ML estimates for real and hypothetical materials (not simulated directly)

Formula; Symmetry; Theory; Estimated electronic band gap [eV]
Ba1 Ge4 Sb2 Sn1; #123; ML-r²SCAN+rVV10; 0.00
Ag1 Ir1 S2; #194; ML-r2SCAN; 1.10
RbTeO4; P-1; ML-r2SCAN; 2.63
As1 Se3 Y1; #164; ML-r²SCAN+rVV10; 0.95
As1 Ca1 I1 Sr1; #4; ML-r²SCAN+rVV10; 1.91
Ba1 Mn2 Pt5; #127; ML-r2SCAN; 0.00
Ge2 O2 S1 Se1; #156; ML-r²SCAN+rVV10; 1.42
ZnRuB; Fddd; ML-r2SCAN; 0.00
Ag8 Be10 Cd5 Ga8 Hg1 Se32; #82; ML-r²SCANh; 2.17
In2 Ni1 Sn1 Te4; #121; ML-r²SCAN+rVV10; 0.00
As2 Fe5 P4; #187; ML-r2SCAN; 0.00
Au1 F6 O3 Ru2; #8; ML-r²SCAN0; 2.33